Rb4Ge3SiTe6 in I41/amd, No. 141 | ML-hybrid DFT (HSE06) | predicted bandgap energy 1.8 eV